Machine-learning estimates for possibly hypothetical materials

With ML-r2SCAN+rVV10, we obtain for a-Ge17Te53S30 (remark: a learned potential made the glass) a ΔEf of -0.04 eV/atom.

With ML-r2SCAN meta-GGA, we obtain for amorphous Co69P17Ga14 (remark: a learned potential made the glass) a ΔEf of -0.11 eV/atom.

With ML-r2SCAN+rVV10, we obtain for amorphous 50HfO2·27BaO·23CaO (remark: a learned potential made the glass) a ΔEf of -3.50 eV/atom.

With ML-r2SCAN+rVV10, we obtain for amorphous Hf60Mg36Te4 oxide (remark: a learned potential made the glass) a ΔEf of -3.41 eV/atom.

With ML-r2SCAN+rVV10, we obtain for amorphous 40.5TeO2·19Nb2O5·35.7PbO·4.8SiO2 (remark: a learned potential made the glass) a ΔEf of -1.92 eV/atom.

Calculations on amorphous Nb88Y12 oxynitride with 11% N with ML-r2SCAN+rVV10 (remark: a learned potential made the glass) yield a ΔEf of -2.81 eV/atom.

Calculations on a-Si0.46Al0.3Ca0.24O0.644N0.644 with ML-r2SCAN+rVV10 (remark: a learned potential made the glass) yield a ΔEf of -2.19 eV/atom.

Calculations on a-Co15B22N63 with ML-r2SCAN meta-GGA (remark: a learned potential made the glass) yield a ΔEf of -0.34 eV/atom.

Calculations on amorphous 37.9In2O3·33.1SiO2·29GeO2 with ML-r2SCAN+rVV10 (remark: a learned potential made the glass) yield a ΔEf of -2.07 eV/atom.

With ML-r2SCAN+rVV10, we obtain for amorphous Zn45In44Ag11 oxide (remark: a learned potential made the glass) a ΔEf of -1.57 eV/atom.

With ML-r2SCAN+rVV10, we obtain for amorphous 51ZnO·38SiO2·11WO3 (remark: a learned potential made the glass) a ΔEf of -2.30 eV/atom.

Calculations on a-Ge14Se10S76 with ML-r2SCAN+rVV10 (remark: a learned potential made the glass) yield a ΔEf of -0.05 eV/atom.

Calculations on a-Ge18As52Se30 with ML-r2SCAN+rVV10 (remark: a learned potential made the glass) yield a ΔEf of 0.00 eV/atom.

Calculations on amorphous 67WO3·20SiO2·13BaO with ML-r2SCAN+rVV10 (remark: a learned potential made the glass) yield a ΔEf of -2.50 eV/atom.

Calculations on amorphous Al53Si25N22 oxynitride with 49% N with ML-r2SCAN+rVV10 (remark: a learned potential made the glass) yield a ΔEf of -1.94 eV/atom.

Calculations on amorphous Al85Pb12Cu3 oxide with ML-r2SCAN+rVV10 (remark: a learned potential made the glass) yield a ΔEf of -3.00 eV/atom.